Surrogate-model predictions

Task: estimate the ML-HSE result for Fe on W's site next to Mg on W's site in 2H-WSe2 (P63/mmc) (remark: shallow levels aren't counted).
Answer: (0/1−) defect level above the top of the valence band 0.5 eV